Estimated by a model fitted to DFT

According to ML-predicted HSE06, Al at a Hf site next to Na on the Hf site in monoclinic HfO2 (P21/c) has an association energy for Al_Hf(-1) + Na_Hf(-3) → Al_Hf–Na_Hf(-4) of -0.1 eV. According to ML-estimated HSE06, a Ga atom at an interstitial site beside a Mo atom occupying a Ga site in beta-Ga2O3 has an association energy for Mo_Ga(0) + Ga_i(+2) → Mo_Ga–Ga_i(+2) of 0.87 eV. At the ML-estimated HSE06 level, a complex of In on the Al site and Re substituting for Al in wurtzite AlN (P63mc) shows a neutral binding energy of 0.09 eV. According to ML-HSE06, a nearest-neighbor pair of a Na interstitial and a Be atom at an interstitial site in beta-Si3N4 (P63/m) has a binding energy (positive if they attract) (Fermi level at mid-gap) of -0.29 eV. According to ML-HSE06, a nearest-neighbor pair of substitutional titanium on the gallium sublattice and hafnium in place of one indium atom in crystalline InGaZnO4, with Ga and Zn ordered in rows has an equilibrium binding energy at the conduction band's bottom of -0.12 eV. At the surrogate HSE06 level, the V_O-Cu_i complex in θ-Al2O3 shows a binding energy of the neutral pair of 2.07 eV. At the ML-HSE06 level, interstitial H next to interstitial Mn in 4H-SiC shows a binding energy (positive if they attract) (between neutral defects) of 2.53 eV. At the surrogate HSE06 level, substitutional Fe on the Ga site next to one La atom in place of a host Ga atom in hexagonal GaN shows an equilibrium binding energy at mid-gap of 0.13 eV. At the ML-estimated HSE06 level, the Ca_Hf-Cr_i complex in Hf0.5Zr0.5O2 in hafnia's polar orthorhombic form, with Hf and Zr in alternate (001) planes shows a Fermi-level-dependent binding energy at the host's own trapped hole's level of 1.04 eV. According to ML-estimated HSE06, the Cd_Mg-Na_Mg complex in rock-salt MgO has an energy gain upon Cd_Mg(+1) + Na_Mg(0) → Cd_Mg–Na_Mg(+1) of 0.55 eV. At the ML-estimated HSE06 level, the Ca_Zr-Mg_Zr pair in monoclinic ZrO2 shows a complex binding energy with E_F at the conduction band's bottom of -0.58 eV. According to estimated HSE06, Li on the Ti sublattice and Re on the Ti sublattice on neighbouring sites in rutile TiO2 has a binding energy (positive if they attract) (between neutral defects) of 6.36 eV. According to ML-predicted HSE06, a S atom occupying a Si lattice site next to a vanadium interstitial defect in zinc blende GeSi (F-43m) (ordered alloy) has a binding energy (positive if they attract) (S_Si(+1) + vanadium_i(+1) → S_Si–vanadium_i(+2)) of 0.41 eV. According to ML-HSE06, Si at a site normally held by O adjacent to an interstitial Co atom in B4 ZnO has a fixed-charge binding energy (q = +2) of 0.91 eV. At the surrogate HSE06 level, substitutional Sr on the Ga site and one La atom in place of a host Ga atom side by side in zinc-blende GaAs shows a binding energy with the Fermi level at the conduction band's bottom of 0.03 eV. At the ML-HSE06 level, interstitial Co next to interstitial vanadium (V, which isn't a vacancy) in diamond cubic Si (Fd-3m) shows a binding energy (positive if they attract) (Co_i(+1) + vanadium_i(+1) → Co_i–vanadium_i(+2)) of 0.06 eV. At the ML-estimated HSE06 level, a Be_La substitution paired with an extra, interstitial Be atom in rhombohedral LaAlO3 shows a binding energy with the Fermi level at mid-gap of 1.75 eV. According to estimated HSE06, lutetium replacing a silicon atom paired with rhenium replacing a silicon atom in α-quartz SiO2 has an energy released by the reaction Lu_Si(0) + Re_Si(+1) → Lu_Si–Re_Si(+1) of 1.9 eV.